Pnma CaZrO3(001) on P42/mmc PtS(101) / ML-r²SCAN+rVV10 with HSE06 band edges / conduction offset (film less substrate) 1.6 eV
film of KAuO<sub>2</sub>(011) [Pmmm] on CrGeTe<sub>3</sub>(0001) [R-3] / ML-r²SCAN+rVV10 with HSE06 band edges / conduction offset (film less substrate) 1.1 eV
film of Sb<sub>2</sub>Se<sub>3</sub>(100) [Pnma] on BaSnO<sub>3</sub>(110) [Pm-3m], coincidence cell 3 / ML-r²SCAN+rVV10 with HSE06 band edges / conduction offset (film less substrate) 0.9 eV
film of RuSb<sub>2</sub>(110) [Pnnm] on ZnTe(110) [F-43m] / ML-r²SCAN+rVV10 with HSE06 band edges / conduction offset (film less substrate) -1.3 eV
film of RbNdS<sub>2</sub>(10-14) [R-3m] on ZrSe<sub>3</sub>(101) [P2<sub>1</sub>/m] / ML-r²SCAN+rVV10 with HSE06 band edges (remark: 4f levels left out) / conduction offset (film less substrate) 1.5 eV
film of CdS(0001)A [P6<sub>3</sub>mc] on MoSe<sub>2</sub>(0001) [P6<sub>3</sub>/mmc] / ML-r²SCAN+rVV10 with HSE06 band edges / conduction offset (film less substrate) 0.4 eV
film of CuI(110) [F-43m] on ZnWO<sub>4</sub>(010) [P2/c] / ML-r²SCAN+rVV10 with HSE06 band edges / conduction offset (film less substrate) 1.1 eV
R-3m RbNdS2(10-11) on P63mc CuI(10-10) / ML-r²SCAN+rVV10 with HSE06 band edges (remark: 4f levels left out) / conduction offset (film less substrate) -0.5 eV
Pnma InSbS3(001) on P63mc CdS(11-20) / ML-r²SCAN+rVV10 with HSE06 band edges / conduction offset (film less substrate) -0.2 eV
film of AgInTe<sub>2</sub>(001) [I-42d] on BaO(100) [Fm-3m] / ML-r²SCAN+rVV10 with HSE06 band edges / conduction offset (film less substrate) -1.7 eV
film of CdAs<sub>2</sub>(100) [I4<sub>1</sub>22] on WSe<sub>2</sub>(0001) [P6<sub>3</sub>/mmc] / ML-r²SCAN+rVV10 with HSE06 band edges / conduction offset (film less substrate) 0.0 eV
film of Ge<sub>3</sub>N<sub>4</sub>(11-20) [P6<sub>3</sub>/m] on AgInS<sub>2</sub>(101) [I-42d] / ML-r²SCAN+rVV10 with HSE06 band edges / conduction offset (film less substrate) 1.3 eV
film of ZnAl<sub>2</sub>Se<sub>4</sub>(100) [I-4] on Sr<sub>2</sub>Si(001) [Pnma] / ML-r²SCAN+rVV10 with HSE06 band edges / conduction offset (film less substrate) 0.2 eV
film of ZrO<sub>2</sub>(001) [P4<sub>2</sub>/nmc] on HgCdTe<sub>2</sub>(100) [P-4m2] [zincblende (110)], coincidence cell 3 / ML-r²SCAN+rVV10 with HSE06 band edges / conduction offset (film less substrate) 1.8 eV
film of BaAgP(0001) [P6<sub>3</sub>/mmc] on CuScS<sub>2</sub>(11-20) [P3m1] / ML-r²SCAN+rVV10 with HSE06 band edges / conduction offset (film less substrate) 0.5 eV
R-3 BaSnF6(01-12) on Fm-3m CaS(100) / ML-r²SCAN+rVV10 with HSE06 band edges / conduction offset (film less substrate) -1.0 eV
Pnma SrCaSn(100) on P63/mmc MoTe2(0001) / ML-r²SCAN+rVV10 with HSE06 band edges / conduction offset (film less substrate) 0.4 eV
Pmc21 ScAlN2(100) [wurtzite (11-20)] on P-4m2 InGaP2(100) [zincblende (110)] / ML-r²SCAN+rVV10 with HSE06 band edges / conduction offset (film less substrate) 1.2 eV
film of Rb<sub>2</sub>Se(111) [Fm-3m] on Nb<sub>2</sub>O<sub>5</sub>(111) [C2/c] / ML-r²SCAN+rVV10 with HSE06 band edges / conduction offset (film less substrate) 1.4 eV
film of PbTiO<sub>3</sub>(100) [P4mm] on C(110) [Fd-3m], coincidence cell 3 / ML-r²SCAN+rVV10 with HSE06 band edges / conduction offset (film less substrate) -2.8 eV
film of ZnO(0001)A [P6<sub>3</sub>mc] on NaGaO<sub>2</sub>(0001) [R-3m] / ML-r²SCAN+rVV10 with HSE06 band edges / conduction offset (film less substrate) -1.6 eV
film of AlP(110) [F-43m] on PbS(100) [Fm-3m], coincidence cell 2 / ML-r²SCAN+rVV10 with HSE06 band edges / conduction offset (film less substrate) 1.2 eV
film of KCl(100) [Fm-3m] on FeSi(100) [P2<sub>1</sub>3], coincidence cell 4 / ML-r²SCAN+rVV10 with HSE06 band edges / conduction offset (film less substrate) 1.5 eV
film of PbS(100) [Fm-3m] on KLaO<sub>2</sub>(0001) [R-3m] / ML-r²SCAN+rVV10 with HSE06 band edges / conduction offset (film less substrate) -4.9 eV
film of LaCuO<sub>2</sub>(01-12) [R-3m] on SrO(100) [Fm-3m] / ML-r²SCAN+rVV10 with HSE06 band edges / conduction offset (film less substrate) -0.5 eV
film of AlTaO<sub>4</sub>(010) [Pbcn] on CsN<sub>3</sub>(100) [I4/mcm] / ML-r²SCAN+rVV10 with HSE06 band edges / conduction offset (film less substrate) -0.8 eV
film of Sr<sub>2</sub>Ta<sub>2</sub>O<sub>7</sub>(010) [Cmcm] on SrMg<sub>2</sub>Bi<sub>2</sub>(0001) [P-3m1] / ML-r²SCAN+rVV10 with HSE06 band edges / conduction offset (film less substrate) -1.0 eV
film of Ag<sub>2</sub>GeS<sub>3</sub>(100) [Cmc2<sub>1</sub>] on InAs(110) [F-43m] / ML-r²SCAN+rVV10 with HSE06 band edges / conduction offset (film less substrate) 0.5 eV
Pnma LaScO3(100) on Pnma YCuS2(101) / ML-r²SCAN+rVV10 with HSE06 band edges / conduction offset (film less substrate) 1.2 eV
film of HfS<sub>2</sub>(0001) [P-3m1] on CuInS<sub>2</sub>(101) [I-42d] / ML-r²SCAN+rVV10 with HSE06 band edges / conduction offset (film less substrate) -0.1 eV
film of MnF<sub>2</sub>(100) [P4<sub>2</sub>/mnm] on PbI<sub>2</sub>(0001) [P6<sub>3</sub>mc] [4H polytype], coincidence cell 2 / ML-r²SCAN+rVV10 with HSE06 band edges / conduction offset (film less substrate) 1.9 eV
film of CuInTe<sub>2</sub>(110) [I-42d] on YScO<sub>3</sub>(001) [Pnma] / ML-r²SCAN+rVV10 with HSE06 band edges / conduction offset (film less substrate) -3.2 eV